## CaAl6SnGe4 [Fmmm, #69]
ML-r²SCAN results
estimated VBM–CBM gap: 0.0 eV

## Ca4MgAl2 [R-3m, #166]
ML-r²SCAN results
estimated VBM–CBM gap: 0.0 eV